ML-r2SCAN+D4 gives Al10Ga2O17 [No. 160] (remark: without LO-TO splitting) a highest Γ-point phonon frequency of 907 cm^-1.
ML-r2SCAN meta-GGA gives Co2Be2Ge(10-12) surface [No. 164] a work function φ of 4.73 eV.
ML-r2SCAN meta-GGA gives NiY2P2 [No. 194] an estimated band gap of 0.00 eV.
ML-r2SCAN meta-GGA gives Ba3Sr2Ga10Si20 [I-42m] a direction-averaged coefficient of linear thermal expansion (CLTE) at 300 K of 10.1 10⁻⁶/K.